Within ML-HSE06 with spin–orbit coupling, a Ge$_{0.9375}$Si$_{0.0625}$/GaP$_{0.125}$As$_{0.875}$ heterostructure (substrate: Si$_{0.875}$Sn$_{0.125}$(001)) (remark: this method failed a lab check) is found to have an electron barrier from the first layer into the second of 0.04 eV.
Within ML-HSE06 with spin–orbit coupling, a Ga$_{0.1875}$Al$_{0.8125}$N/In$_{0.0625}$Al$_{0.8125}$Ga$_{0.125}$N heterostructure (substrate: GaN(0001)) (remark: this method failed a lab check) is found to have an electron barrier from the first layer into the second of -0.24 eV.
an AlN/In$_{0.3125}$Al$_{0.25}$Ga$_{0.4375}$N heterostructure (substrate: GaN(10$\bar{1}$0)) was studied in ML-HSE06 with spin–orbit coupling (remark: this method failed a lab check), where its electron barrier from the first layer into the second equals -1.58 eV.
Within ML-HSE06 with spin–orbit coupling, a GaSb$_{0.1875}$As$_{0.8125}$/InP$_{0.875}$As$_{0.125}$ heterostructure (substrate: GaAs(110)) (remark: this method failed a lab check) is found to have an electron barrier from the first layer into the second of -0.18 eV.
a Ga$_{0.4375}$In$_{0.5625}$P/AlP$_{0.6875}$As$_{0.3125}$ heterostructure (substrate: GaP(001)) was studied in ML-HSE06 with spin–orbit coupling (remark: this method failed a lab check), where its electron barrier from the first layer into the second equals -0.37 eV.
Within ML-HSE06 with spin–orbit coupling, a Ge/In$_{0.125}$Al$_{0.875}$As$_{0.375}$P$_{0.625}$ heterostructure (substrate: CdS(001)) (remark: this method failed a lab check) is found to have an electron barrier from the first layer into the second of 0.14 eV.
Within ML-HSE06 with spin–orbit coupling, a Ge$_{0.96875}$Si$_{0.03125}$/GaSb$_{0.1875}$As$_{0.8125}$ heterostructure (substrate: Al$_{0.375}$Ga$_{0.625}$As(001)) (remark: this method failed a lab check) is found to have an electron barrier from the first layer into the second of -0.01 eV.
an In$_{0.125}$Al$_{0.8125}$Ga$_{0.0625}$N/Al$_{0.75}$In$_{0.25}$N heterostructure (substrate: AlN(0001)) was studied in ML-HSE06 with spin–orbit coupling (remark: this method failed a lab check), where its electron barrier from the first layer into the second equals -0.56 eV.
Within ML-HSE06 with spin–orbit coupling, a GaSb$_{0.75}$As$_{0.25}$/Cd$_{0.75}$Hg$_{0.25}$Se heterostructure (substrate: GaSb(001)) (remark: this method failed a lab check) is found to have an electron barrier from the first layer into the second of -0.57 eV.
a Ga$_{0.75}$In$_{0.25}$As/Zn$_{0.9375}$Mg$_{0.0625}$Se$_{0.25}$Te$_{0.75}$ heterostructure (substrate: GaSb(001)) was studied in ML-HSE06 with spin–orbit coupling (remark: this method failed a lab check), where its electron barrier from the first layer into the second equals 1.14 eV.
Within ML-HSE06 with spin–orbit coupling, HgSe/In0.75Ga0.25P on GaAs(001) (remark: this method failed a lab check) is found to have an electron barrier from the first layer into the second of 1.17 eV.
a Sn$_{0.125}$Ge$_{0.875}$/Ge$_{0.71875}$Si$_{0.28125}$ heterostructure (substrate: Si(001)) was studied in ML-HSE06 with spin–orbit coupling (remark: this method failed a lab check), where its electron barrier from the first layer into the second equals 0.01 eV.
Within ML-HSE06 with spin–orbit coupling, a GaSb/In$_{0.3125}$Al$_{0.6875}$As$_{0.5}$P$_{0.5}$ heterostructure (substrate: GaP(001)) (remark: this method failed a lab check) is found to have an electron barrier from the first layer into the second of -0.02 eV.
a Ga$_{0.125}$In$_{0.875}$As/Zn$_{0.9375}$Hg$_{0.0625}$Te heterostructure (substrate: InAs(001)) was studied in ML-HSE06 with spin–orbit coupling (remark: this method failed a lab check), where its electron barrier from the first layer into the second equals 1.44 eV.
AlAs0.875P0.125/AlAs0.25Sb0.75 on In0.375Al0.625As(110) was studied in ML-HSE06 with spin–orbit coupling (remark: this method failed a lab check), where its electron barrier from the first layer into the second equals 0.00 eV.
Si0.78125Ge0.21875/Si0.9375Ge0.0625 on Ge(001) was studied in ML-HSE06 with spin–orbit coupling (remark: this method failed a lab check), where its electron barrier from the first layer into the second equals -0.12 eV.
a GaP$_{0.9375}$As$_{0.0625}$/Al$_{0.3125}$Ga$_{0.6875}$As$_{0.8125}$P$_{0.1875}$ heterostructure (substrate: GaAs(001)) was studied in ML-HSE06 with spin–orbit coupling (remark: this method failed a lab check), where its electron barrier from the first layer into the second equals 0.27 eV.
Within ML-HSE06 with spin–orbit coupling, Al0.875Ga0.125As0.3125Sb0.6875/InP on InP(110) (remark: this method failed a lab check) is found to have an electron barrier from the first layer into the second of -0.52 eV.
Within ML-HSE06 with spin–orbit coupling, a Cd$_{0.375}$Hg$_{0.625}$S/In$_{0.3125}$Ga$_{0.6875}$As$_{0.9375}$P$_{0.0625}$ heterostructure (substrate: InP(001)) (remark: this method failed a lab check) is found to have an electron barrier from the first layer into the second of 0.54 eV.
Within ML-HSE06 with spin–orbit coupling, a GaSb$_{0.5625}$As$_{0.4375}$/In$_{0.9375}$Ga$_{0.0625}$As$_{0.25}$P$_{0.75}$ heterostructure (substrate: InP(001)) (remark: this method failed a lab check) is found to have an electron barrier from the first layer into the second of -0.31 eV.
Within ML-HSE06 with spin–orbit coupling, GaAs/Si0.75Ge0.25 on GaAs(001) (remark: this method failed a lab check) is found to have an electron barrier from the first layer into the second of -0.45 eV.
a MgTe/Zn$_{0.25}$Mg$_{0.75}$Se$_{0.0625}$Te$_{0.9375}$ heterostructure (substrate: CdTe(001)) was studied in ML-HSE06 with spin–orbit coupling (remark: this method failed a lab check), where its electron barrier from the first layer into the second equals -0.29 eV.
a GaSb$_{0.9375}$As$_{0.0625}$/Al$_{0.6875}$Ga$_{0.3125}$As$_{0.6875}$Sb$_{0.3125}$ heterostructure (substrate: GaAs(001)) was studied in ML-HSE06 with spin–orbit coupling (remark: this method failed a lab check), where its electron barrier from the first layer into the second equals 0.01 eV.
Within ML-HSE06 with spin–orbit coupling, an In$_{0.3125}$Ga$_{0.6875}$As$_{0.0625}$Sb$_{0.9375}$/InAs$_{0.0625}$P$_{0.625}$Sb$_{0.3125}$ heterostructure (substrate: InAs$_{0.625}$P$_{0.375}$(001)) (remark: this method failed a lab check) is found to have an electron barrier from the first layer into the second of -0.40 eV.